- BiAlTe3 [R3m], absolute temperature 300 K: ML-r²SCAN+rVV10 constant-volume heat capacity 1.2 MJ/(m³ K)
- Al3MgY5 [P63/mcm]: ML-r²SCAN unscreened Drude plasma energy 2.2 eV
- SnAgAsS4 (010) surface [Imma]: ML-r²SCAN predicted surface gap 0.5 eV
- RuReP [Pnma]: ML-r²SCAN total magnetic moment per atom 0.00 μB/atom
- HfRb2F6 [P-62m], absolute temperature 300 K: ML-r²SCAN phonon frequency at which cumulative κ_lat reaches 50% of the total 45 1/cm
- Hg4Cd2K3Br15 [P1]: ML-r²SCAN+rVV10 cohesive energy with SOC 2.2 eV per atom
- HfAg2SiO5 [I4/mmm]: ML-r²SCAN shifted to the HSE06 gap birefringence in the long-wavelength limit 0.03
- MnBiSe2 [R-3m]: ML-r²SCAN+rVV10 ε2^inter(1.25 eV) 15